Crystal; Symmetry; System; Functional; Result
Zn3Au3Ge; Cm; -; ML-r²SCAN; resistivity ρ at 300 K 19.8 μΩ-cm
Sr3Mn2O6; I4/mmm; (310) surface, from the bulk band edges; ML-r²SCAN; IP 3.60 eV